Approximate values: calculated results with some random noise added.

For a system consisting of 1L-Bi₂Te₂Se/1L-WSi₂N₄, the approximate r2SCAN+rVV10 with HSE06 band edges barrier height for electrons going from WSi₂N₄ to Bi₂Te₂Se is about -1.90 eV.
For reference, the approximate r2SCAN migration barrier along [0 0 1] for manganese interstitial migration in β-Si₃N₄ (+2 charge state, unpaired electrons: 5) is about 0.29 eV.
Note on Zn in place of Ge or Si at the interface of Ge on Si(110) (1.59×10¹⁴ per cm²): dopant segregation energy (interface minus Ge bulk) with approximate r2SCAN is about 0.09 eV.
The metastable charge-state transition level (0/-) referenced to the VBM obtained with approximate HSE06 for S on O's site next to interstitial H in monoclinic HfO2 (P21/c) (remark: a level of S_O–H_i may be missing) is about 2.3 eV.
For an oxygen self-interstitial (Oᵢ) in cubic In₂O₃, we find the approximate HSE06 charge-state transition level (0/2-) under the CBM to be about 0.22 eV.
Our approximate dielectric-dependent hybrid + spin-orbit coupling estimate of the barrier height for electrons going from LaScO₃ to KTa₀.₂₅Sb₀.₇₅O₃ for LaScO3/KTa0.25Sb0.75O3 on KSbO3(001) (remark: this method failed a lab check: barrier for electrons) is -3.6 eV.
For a system consisting of Ti (0001)/1L-phosphorene (remark: the sheet didn't stay whole), the approximate r2SCAN+rVV10 unrelaxed separation energy per unit area is 5.9 J/m^2.
For N on O's site next to interstitial Li in alpha-quartz SiO2 (P3221) (remark: the host may rearrange around N_O–Li_i(-2); some electrons of N_O–Li_i(-2) may be the host's own; the host may rearrange around Li_i(-1)), the approximate PBE0 binding energy Eb (> 0 is attractive) for (N_O-Liᵢ)′′ formed from N_O′ + Liᵢ′ is about 0.1 eV.
